Properties predicted by machine learning (not first-principles results)

When the interchange of one Te atom and one Sr atom in SrTe (strontium telluride) (space group Fm-3m) (charge: 0) is calculated with ML-r2SCAN meta-GGA, the antisite pair formation energy (nearby sites) is 8.7 eV.
When Er and Mg on each other's sites in ErMg (space group Pm-3m) (charge: 0) is calculated with ML-r2SCAN meta-GGA, the antisite pair formation energy (nearby sites) is 1.1 eV.
We ran ML-r2SCAN meta-GGA on the interchange of one Zn atom and one S atom in Mg2HgZnS4 (space group I-4) (charge: 0) and found that its antisite pair formation energy (nearby sites) is 5.3 eV.
When the interchange of one O atom and one Ge atom in Ti2GeO6 (space group Ibam) (charge: 0) is calculated with ML-r2SCAN meta-GGA, the antisite pair formation energy (nearby sites) is 8.7 eV.
When the interchange of one Ag atom and one In atom in AgInS2 (silver indium sulfide) (space group Pna2_1) (charge: 0) is calculated with ML-r2SCAN meta-GGA, the antisite pair formation energy (nearby sites) is 1.1 eV.
When As and Mo on each other's sites in Ba3Ti4Fe2Mo2As7 (space group Pm) (charge: 0) is calculated with ML-r2SCAN meta-GGA, the antisite pair formation energy (nearby sites) is 3.3 eV.
We ran ML-r2SCAN meta-GGA on the interchange of one Ag atom and one Al atom in CaAg11Al (space group C2/m) (charge: 0) and found that its antisite pair formation energy (nearby sites) is 0.0 eV.
When the interchange of one Mg atom and one Na atom in NaMgNiAtO6 (space group P312) (charge: 0) is calculated with ML-r2SCAN+U, the antisite pair formation energy (nearby sites) is 1.2 eV.
We ran ML-r2SCAN meta-GGA on the interchange of one Ge atom and one As atom in GeAs2O7 (space group R-3c) (charge: 0) and found that its antisite pair formation energy (nearby sites) is 1.5 eV.
We ran ML-r2SCAN meta-GGA on the interchange of one Sn atom and one Zn atom in ZnSnO3 (zinc metastannate) (space group R3c) (charge: 0) and found that its antisite pair formation energy (nearby sites) is 0.4 eV.
We ran ML-r2SCAN meta-GGA on the interchange of one Hg atom and one Cr atom in Hg2Cr2Se7 (space group P-1) (charge: 0) and found that its antisite pair formation energy (nearby sites) is 1.3 eV.
We ran ML-r2SCAN meta-GGA on the interchange of one Al atom and one La atom in La2Al (space group P4_2/mnm) (charge: 0) and found that its antisite pair formation energy (nearby sites) is 1.6 eV.